Within ML-r²SCAN, the (100) surface of Pb3BCNCl2 [Pnma] is found to have an estimated gap at face of 2.00 eV.
Within ML-r2SCAN+rVV10, the (102) surface of KGe2Cl5 [I4/mcm] is found to have an estimated gap at face of 3.21 eV.
The (0001) surface of rhombohedral CsAsO2 [R-3m] was studied in ML-r²SCAN, where its estimated gap at face equals 3.53 eV.
The (110) surface of tetragonal Pb2FeNbO6 [I4mm] was studied in ML-r2SCAN+U, where its estimated gap at face equals 2.25 eV.
Within ML-r2SCAN+U, the (11-20) surface of rhombohedral CoZrF6 [R-3m] is found to have an estimated gap at face of 3.55 eV.
Within ML-r²SCAN, the (011) surface of Ba3In2N4 [P212121] is found to have an estimated gap at face of 0.73 eV.
Within ML-r²SCAN, the (110) surface of monoclinic Sc2C2O7 [C2/m] is found to have an estimated gap at face of 4.34 eV.
The (311) surface of monoclinic CaSi(VO4)2 [C2/m] was studied in ML-r²SCAN, where its estimated gap at face equals 2.74 eV.
The (10-3) surface of triclinic YSbSe3Te [P-1] was studied in ML-r2SCAN+rVV10, where its estimated gap at face equals 0.43 eV.
Within ML-r2SCAN+rVV10, the (1-11) surface of triclinic GeBi2WSe4S2 [P-1] is found to have an estimated gap at face of 0.49 eV.
The (100) surface of CuGaSiSe4 [I-4] was studied in ML-r²SCAN, where its estimated gap at face equals 1.36 eV.
The (114) surface of CaMgF4 [I4/mcm] was studied in ML-r²SCAN, where its estimated gap at face equals 7.02 eV.
The (001) surface of triclinic MnGa3O6 [P-1] was studied in ML-r2SCAN+U, where its estimated gap at face equals 1.17 eV.
The (11-20) surface of rhombohedral BaSrCu2P4Se7S7 [R3m] was studied in ML-r2SCAN+U, where its estimated gap at face equals 1.41 eV.
Within ML-r2SCAN+U, the (211) surface of cubic Ba2ZnUO6 [Fm-3m] is found to have an estimated gap at face of 1.71 eV.
Within ML-r2SCAN+rVV10, the (110) surface of orthorhombic Cd2ZnS2Se [Cmc21] is found to have an estimated gap at face of 1.69 eV.
Within ML-r2SCAN+rVV10, the (10-11) surface of BaF2 [P63/mmc] is found to have an estimated gap at face of 6.26 eV.
The (10-10) surface of trigonal SrCaMn4As4 [P-3m1] was studied in ML-r²SCAN, where its estimated gap at face equals 0.38 eV.
Within ML-r²SCAN, the (101) surface of tetragonal Ba2RuWO6 [I4/mmm] is found to have an estimated gap at face of 0.33 eV.
Within ML-r²SCAN, the (010) surface of orthorhombic CaGe2O5 [Cmce] is found to have an estimated gap at face of 2.95 eV.
The (0001) surface of delta-phase Y4Zr3O12 was studied in ML-r²SCAN, where its estimated gap at face equals 4.74 eV.
The (110) surface of tetragonal SrSn4Te5 [I4/mmm] was studied in ML-r2SCAN+rVV10, where its estimated gap at face equals 0.42 eV.
The (001) surface of monoclinic Sn3SiO5 [Cc] was studied in ML-r²SCAN, where its estimated gap at face equals 1.81 eV.
The (101) surface of orthorhombic ScCuS2 [Pnma] was studied in ML-r²SCAN, where its estimated gap at face equals 1.02 eV.
Within ML-r2SCAN+U, the (0001) surface of trigonal YRh(BO3)2 [P-3] is found to have an estimated gap at face of 1.22 eV.
Within ML-r2SCAN+rVV10, the (100) surface of Bi3SbSe8 [C2/c] is found to have an estimated gap at face of 0.50 eV.
Within ML-r²SCAN, the (102) surface of tetragonal TlCuCl2F [I4/mcm] is found to have an estimated gap at face of 0.46 eV.
The (011) surface of Ra2As2TeO9 [P-1] was studied in ML-r²SCAN, where its estimated gap at face equals 3.82 eV.
The (11-20) surface of hexagonal perovskite Ba5Ta4O15 was studied in ML-r²SCAN, where its estimated gap at face equals 3.36 eV.
The (010) surface of orthorhombic RuTeS [Pbca] was studied in ML-r2SCAN+rVV10, where its estimated gap at face equals 0.35 eV.
Within ML-r2SCAN+rVV10, the (100) surface of Li2SnTeSe2 [Cmc21] is found to have an estimated gap at face of 1.68 eV.
The (0001) surface of CaZn5As4 [P-3m1] was studied in ML-r²SCAN, where its estimated gap at face equals 0.50 eV.